Estimates, from a fitted model

# ML-estimated static dielectric constant; ML-estimated highest phonon frequency [cm⁻¹]; ML-estimated volume per atom [Å³]
Ba3Co2Ge3O12 = 9.6 840 15.3
Ga4Ge3O12 = 8.1 947 12.2
Y2Te4O11 = 20.2 791 14.7
Mn0.09Zn0.91As2F12 = 4.41 796 13.6
Tb3TiV3O14 = 13.4 903 13.2
K2MnWO4 = 9.5 772 16.0
Cs2CaAs2O7 = 8.4 906 18.1
Fe0.7125Sb2.1375O4 = 12.6 719 15.7
PbZr0.16Ti0.84O3 = 119 781 13.1
Mg1.8Ni0.2SiO4 = 6.8 997 10.2
hexagonal SrSn(GeO3)3 (P-6c2) = 8.5 918 14.3
Sr3MgNb2S9 = 30.1 445 22
Sr2PrNbO6 = 32.6 751 14.7
TiDyO3 = 15.0 640 11.6
tetragonal BaTi0.4Sn0.6O3 (P4mm) = 36.9 733 13.5
LiCo0.6Ni0.4O2 = 13.3 624 8.7
Ca3AgCl7 = 7.0 263 26
Bi2Ni0.3Pd2.7PtO8 = 18.5 652 12.9
CaV2Bi2O9 = 26.2 914 14.0
Mn3(TeO3)3H2O = 11.4 1401 13.7
NaLiSc2MoO7 = 15.7 834 11.5
CrIrH4 = 20.5 1664 7.6
CoTeReO6 = 11.7 963 13.2
Gd2TeIr2O10 = 12.8 770 12.8